# Predictions of a model fitted to DFT for possibly hypothetical materials (not first-principles results)

PdAg2 (P-3m1); ML-DFT (r2SCAN); states at Fermi level: 0.31 per eV per atom
Na₃Ca₃Br₂Cl₇ (#146); ML-r2SCAN+rVV10; density: 2.5 g/cm³